Predictions of a model fitted to DFT for real and hypothetical materials (not simulated directly).

We ran ML-HSE06 on Ge on N's site in ZnAl2SiN4 (I-42m) (remark: further charges may be stable) and found that its (0/-) acceptor level above the valence band is 3.05 eV.
When a Si atom occupying a P lattice site (SiP) in K3CeP2S8 (P2_1/c) is calculated with ML-HSE06 (remark: further charges may be stable), the (0/-) acceptor level above the valence band is 0.95 eV.
We ran ML-HSE06 on an O-site vacancy (VO) in Gd3B5O12 (Pmna) (remark: further charges may be stable) and found that its (0/-) acceptor level above the valence band is 6.26 eV.
We ran ML-r2SCAN with HSE06 band edges on a Be atom occupying an Al lattice site (BeAl) in BaAl4O7 (Pnma) (remark: further charges may be stable) and found that its (0/-) acceptor level above the valence band is 1.87 eV.
We ran ML-r2SCAN with HSE06 band edges on N on O's site in Sr2TiO3F2 (P4/nmm) (remark: further charges may be stable) and found that its (0/-) acceptor level above the valence band is 1.90 eV.
When N on Se's site in ZnIn2TeSe3 (P1) is calculated with ML-HSE06 (remark: further charges may be stable), the (0/-) acceptor level above the valence band is 0.58 eV.
We ran ML-HSE06 on a Tl antisite on the Rb site (TlRb) in Rb3TlOs2O8 (P-3m1) (remark: further charges may be stable) and found that its (0/-) acceptor level above the valence band is 2.25 eV.
When a Ba antisite on the Ga site (BaGa) in BaGa4Se7 (Pc) is calculated with ML-HSE06 (remark: further charges may be stable), the (0/-) acceptor level above the valence band is 0.75 eV.
We ran ML-r2SCAN with HSE06 band edges on a vanadium atom occupying an In lattice site in CuHg2InS4 (Pmn2_1) (remark: further charges may be stable) and found that its (0/-) acceptor level above the valence band is 0.98 eV.
We ran ML-HSE06 on a Sr atom occupying a Zr lattice site (SrZr) in ordered ZrSe0.5S1.5 (C2/m) (remark: further charges may be stable) and found that its (0/-) acceptor level above the valence band is 0.13 eV.
We ran ML-r2SCAN with HSE06 band edges on a Mg atom occupying an In lattice site (MgIn) in InAlO3 (P6_3/mmc) (remark: further charges may be stable) and found that its (0/-) acceptor level above the valence band is 1.08 eV.
When a H interstitial defect (H(i)) in GaTaO4 (P2/c) is calculated with ML-HSE06 (remark: further charges may be stable), the (0/-) acceptor level above the valence band is 4.81 eV.
We ran ML-HSE06 on a Mg antisite on the Al site (MgAl) in Mg2Al2O5 (Ima2) (remark: further charges may be stable) and found that its (0/-) acceptor level above the valence band is 0.70 eV.
When a Si atom occupying a vanadium lattice site (Si(V)) in cubic HfV2O7 (Pa-3) is calculated with ML-r2SCAN with HSE06 band edges (remark: further charges may be stable), the (0/-) acceptor level above the valence band is 1.32 eV.
We ran ML-HSE06 on a Li atom occupying a Zn lattice site (LiZn) in wurtz-kesterite Ag2ZnSiS4 (remark: further charges may be stable) and found that its (0/-) acceptor level above the valence band is 0.14 eV.
We ran ML-HSE06 on Al on Ti's site in TiO2 (P21/c) (remark: further charges may be stable) and found that its (0/-) acceptor level above the valence band is 0.58 eV.